Estimates from a network trained on simulations for possibly hypothetical materials:

We ran ML-r2SCAN meta-GGA on CsH3F4 (R-3c, #167) and found that its basal-plane hole effective mass is 17.9 m_e.
When Ni2CaTeO6 (R3, #146) is calculated with ML-r2SCAN+U, the vibrational free energy at 100 K is 66.6 meV/atom.